Machine-learning estimates, not calculations

When tetragonal Ti5Si4(100) on rhombohedral As(0001) is calculated with ML-estimated r2SCAN+rVV10, the interfacial work of separation is 1.96 J/m².

We ran ML-estimated r2SCAN+rVV10 on Cmmm BiTi8O7(010) on Cmc21 MoP2(010) and found that its interfacial work of separation is 1.66 J/m².

We ran ML-estimated r2SCAN+rVV10 on tetragonal Ga2AsP(112) [zincblende (110)] on cubic Si(100) and found that its interfacial work of separation is 1.7 J/m².

When orthorhombic Cu3Al(100) on monoclinic In2Ge2O7(010) is calculated with ML-estimated r2SCAN+rVV10 (remark: this method failed a lab check: work of separation), the interfacial work of separation is 2.08 J/m².

When trigonal Ta2C(01-11) on hexagonal LiO(10-10) is calculated with ML-estimated r2SCAN+rVV10 (remark: this method failed a lab check: work of separation), the interfacial work of separation is 4.83 J/m².

We ran ML-estimated r2SCAN+rVV10 on Pm-3m NbRh3(100) on R-3m As(0001) and found that its interfacial work of separation is 2.57 J/m².

We ran ML-estimated r2SCAN+rVV10 on monoclinic Ir4Si5(001) on tetragonal Mn2Au(001) and found that its interfacial work of separation is 3.54 J/m².

We ran ML-estimated r2SCAN+rVV10 on tetragonal MnGa(001) on trigonal Nd2O3(01-11) (remark: this method failed a lab check: work of separation) and found that its interfacial work of separation is 1.38 J/m².

When P4/mmm PdHg(110) on Fm-3m Ag(100) is calculated with ML-estimated r2SCAN+rVV10, the interfacial work of separation is 2.05 J/m².

We ran ML-estimated r2SCAN+rVV10 on rhombohedral Ba3Nb2O8(01-12) on tetragonal CaHCl(001) and found that its interfacial work of separation is 0.44 J/m².

We ran ML-estimated r2SCAN+rVV10 on trigonal MgBe2N2(0001) on cubic AlSb(111)B and found that its interfacial work of separation is 0.69 J/m².

We ran ML-estimated r2SCAN+rVV10 on cubic TbHg(110) on orthorhombic BaI2(001) (remark: this method failed a lab check: work of separation) and found that its interfacial work of separation is 0.72 J/m².